| Formula | Symmetry | Case | Theory | Remark | Formation energy ΔEf with the Fermi level at the center of the bandgap [eV] |
|---|---|---|---|---|---|
| Ba2ZnMoO6 | Fm-3m | La on Ba's site, in the growth that favours it most | ML-r²SCAN with HSE06 band edges | further charges may be stable | -1.10 |
| BiCaVO5 | #14 | antisite Ca on the Bi sublattice, under the most favorable growth conditions for the defect | ML-r²SCAN with HSE06 band edges | further charges may be stable | 0.58 |